Surrogate-model predictions

{"compound": "fcc Al(111)/CsCl-type LiTl(110)", "method": "ML-predicted r2SCAN+rVV10", "ideal work of separation [J/m²]": 1.26}
{"compound": "fcc Ni(111)/cubic HfO2(111)", "method": "ML-predicted r2SCAN+rVV10", "remark": "this method failed a lab check: work of separation", "ideal work of separation [J/m²]": 1.22}
{"compound": "Cmcm CrB(021) on Fm-3m K2SiF6(111)", "method": "ML-predicted r2SCAN+rVV10", "remark": "this method failed a lab check: work of separation", "ideal work of separation [J/m²]": 0.17}
{"compound": "cubic Pd3Sn(111)/antiperovskite Ti3InN(111)", "method": "ML-predicted r2SCAN+rVV10", "ideal work of separation [J/m²]": 3.87}
{"compound": "Pnma Ni2Si(001) on P-3m1 PtSe2(0001)", "method": "ML-predicted r2SCAN+rVV10", "ideal work of separation [J/m²]": 1.28}
{"compound": "P6/mmm ZrB2(11-20) on C2/c SrAl4O7(110)", "method": "ML-predicted r2SCAN+rVV10", "remark": "this method failed a lab check: work of separation", "ideal work of separation [J/m²]": 2.57}
{"compound": "ZrO2(001) (baddeleyite structure) with a Pt3Sn(111) overlayer", "method": "ML-predicted r2SCAN+rVV10", "remark": "this method failed a lab check: a work of adhesion's change between two substrates", "ideal work of separation [J/m²]": 1.16}
{"compound": "tetragonal NbTe4(111)/cubic YIr2(111)", "method": "ML-predicted r2SCAN+rVV10", "ideal work of separation [J/m²]": 2.49}
{"compound": "TaN(11-20) (P-6m2)/orthorhombic Li2PdO2(011)", "method": "ML-predicted r2SCAN+rVV10", "remark": "this method failed a lab check: work of separation", "ideal work of separation [J/m²]": 3.41}
{"compound": "cubic ScPt3(111)/hexagonal LaCu2(10-10)", "method": "ML-predicted r2SCAN+rVV10", "ideal work of separation [J/m²]": 3.29}
{"compound": "cubic Na2S(110)/orthorhombic LaInO3(100)", "method": "ML-predicted r2SCAN+rVV10", "ideal work of separation [J/m²]": 0.83}
{"compound": "hexagonal Hf5Si3(10-10)/cubic Cu3NbSe4(110)", "method": "ML-predicted r2SCAN+rVV10", "remark": "this method failed a lab check: work of separation", "ideal work of separation [J/m²]": 2.32}